Machine-learning estimates for known or invented materials (not simulated directly)

lanthanum cobalt platinum phosphide La<sub>2</sub>Co<sub>3</sub>PtP<sub>4</sub> (space group I4mm) by ML-r²SCAN => modulus of elasticity in tension 195 GPa
TaTiAl2InGa2O12 (space group Pm), at 300 K by ML-r²SCAN => phonon frequency below which 50% of the heat is carried 68.1 cm-1
SrTi(AsO$_4$)$_2$ (space group C2/c, monoclinic) by ML-r2SCAN shifted to the HSE06 gap => absorption threshold for vertical transitions at α = 1 μm⁻¹ 4.70 eV
CoMnB2O5 (space group P-1) by ML-r2SCAN+U => d ln M/d ln V 0.06
Ga<sub>4</sub>ZnAlCSe (space group P-4m2) by ML-r²SCAN => 11 component of the elastic stiffness tensor in Voigt notation 156 GPa
YPd<sub>4</sub>Sn<sub>12</sub> intermetallic (space group Im-3) by ML-r²SCAN => mean atomic volume 24.6 Å3/atom
LiVNi<sub>2</sub> intermetallic (space group Fm-3m) by ML-PBEsol => crystal density 6.66 g/cm³
NaPrTe2 (space group I41/amd) by ML-r2SCAN+SOC => valence-band linear Rashba/Dresselhaus spin-splitting coefficient 0.0000 eV Å
Ba3Cr2AgPd2 (space group Cmmm) by ML-r²SCAN => net magnetization 0.003 T
IrVTe4 (space group Cm) by ML-r2SCAN+rVV10 => d ln M/d ln V 0.88
Y<sub>2</sub>IrCu<sub>2</sub> intermetallic (space group C2/m) by ML-r²SCAN => ρ × λ (worst axis) 28.7 ×10⁻¹⁶ Ω m²
Ru<sub>6</sub>AgMgTm<sub>4</sub>Sm<sub>4</sub> (space group P1) by ML-r²SCAN => width of the hyperbolic frequency range 0.000 eV
NdOCl(001) [P4/nmm] on a SrO(100) [Fm-3m] substrate by ML-r2SCAN+rVV10 with HSE06 band edges (remark: 4f levels left out) => conduction band step from SrO to NdOCl -2.00 eV
lanthanum aluminum silicide LaAl<sub>2</sub>Si<sub>2</sub> (space group I4/mmm) by ML-r²SCAN => width of the hyperbolic frequency range 0.000 eV
Nb<sub>3</sub>Ir<sub>4</sub>Ga intermetallic (space group P4/mmm) by ML-r²SCAN => 700–1350 nm absorption cross section per volume of a sphere in water in the small-particle limit 6.41 μm²/μm³
U<sub>3</sub>AlRe<sub>3</sub>Ni<sub>6</sub> intermetallic (space group P-42m) by ML-r²SCAN => R at the reflectance dip 54.8 %
CuUO4 (space group Imma) by ML-r2SCAN+U => vibrational free energy at 600 K -70 meV/atom
Hf4ZnSn (space group C2/m) by ML-r²SCAN => Poisson coefficient 0.282
Cr<sub>2</sub>Pt<sub>9</sub>Ga intermetallic (space group P4/mmm) by ML-r²SCAN => magnetic moment 0.435 μ_B/atom
Ba<sub>2</sub>MgIn<sub>2</sub>Bi<sub>4</sub> intermetallic (space group C2/m) by ML-r2SCAN+rVV10 => unscreened Drude plasma energy 3.43 eV
GaSr<sub>14</sub>Sb<sub>4</sub>Te<sub>9</sub> (space group P2<sub>1</sub>) by ML-r2SCAN+rVV10 shifted to the HSE06 gap => Δn (long-wavelength limit) 0.058
cesium sodium niobium oxide CsNa<sub>4</sub>NbO<sub>5</sub> (space group P-1) by ML-HSE06 => estimated E<sub>g</sub>^SOC 4.80 eV
Be<sub>3</sub>Sc<sub>4</sub>Hf<sub>3</sub>Sb<sub>8</sub>N<sub>2</sub> (space group R-3m) by ML-HSE06 => estimated E<sub>g</sub>^SOC 0.00 eV
rubidium yttrium thallium fluoride RbY<sub>2</sub>Tl<sub>2</sub>F<sub>13</sub> (space group R3m) by ML-r²SCAN => energy separation between the two highest valence bands 0.002 eV
CoInYbSbP (space group I4mm) by ML-r²SCAN => imaginary part of the relative permittivity at 633 nm 16.2
Sr<sub>3</sub>AsN (space group Pnma) by ML-r²SCAN => non-SOC r2SCAN band gap 1.21 eV
niobium oxide NbO<sub>3</sub> (space group P-1) by ML-r2SCAN+SOC => CB spin-splitting coefficient α 0.0000 eV Å
strontium gadolinium beryllium oxide SrGd<sub>2</sub>BeO<sub>5</sub> (space group P2<sub>1</sub>/c) by ML-r2SCAN shifted to the HSE06 gap => Abbe number 48.0
silver zinc gallium sulfide AgZn<sub>2</sub>GaS<sub>4</sub> (space group I-42m) by ML-r²SCAN => universal elastic anisotropy index 0.79
potassium strontium chloride K<sub>3</sub>SrCl<sub>5</sub> (space group I4/mcm) by ML-r2SCAN+rVV10 => density-of-states mass m<sub>d</sub>* for holes 4.9 m_e
ordered NaBSe<sub>0.5</sub>S<sub>1.5</sub> (space group C2) by ML-r²SCAN => highest LO phonon frequency at Γ 763 cm-1
Ir<sub>2</sub>V<sub>5</sub>Mn<sub>7</sub>SmO<sub>21</sub> (space group Pbam) by ML-r2SCAN+U => electron DOS effective mass 6.5 m_e